# A fitted model's guesses (not calculations)

formula  symmetry  method  predicted least direct gap [eV]
Ag2GaTlSe4  I-4  ML-r2SCAN+rVV10  0.17
Zr3TiO8  P2  ML-HSE06  4.89
Sr3BiO3Br3  Pnma  ML-HSE06  5.18
NaCrTiO4  Pmc21  ML-r2SCAN  1.76
CdB5O7F3  Cmc21  ML-r2SCAN  6.05
KBiP2Te6  P21  ML-HSE06  1.59
Rb2WSiN4  F-43m  ML-r2SCAN  2.68
Mg2P3H  C2/c  ML-r2SCAN  1.99
Si19GeC9  Cm  ML-HSE06  1.47
NaLiPbF6  P-31c  ML-r2SCAN  4.31
Na2LiIrH6  P-3m1  ML-r2SCAN  3.67
Na2UHfN4  P2/m  ML-r2SCAN  1.33
RbHgYCl6  P-31c  ML-HSE06  4.39
Cs2TcICl5  I4mm  ML-HSE06  2.64
RbMo(PO4)S2  P21/m  ML-r2SCAN+rVV10  1.54
Tl2Ag2ThSe4  C2/m  ML-r2SCAN  1.62
Fr2AmTcMoBr11  P-1  ML-r2SCAN+rVV10  0.32
Mg3SnS4  P4/mmm  ML-HSE06  1.00
PdTeBrCl  P-1  ML-HSE06  1.61
NiTa2O7  P21/c  ML-r2SCAN+U+rVV10  0.98
Rb5AuSb2  P63/mmc  ML-r2SCAN+rVV10  1.00
Ca2ZnSiO5  Cmc21  ML-r2SCAN  3.87
C24H16FeN10As2  P-1  ML-r2SCAN+rVV10  1.87
Al2Cd5Se3S5  P4/n  ML-r2SCAN  2.11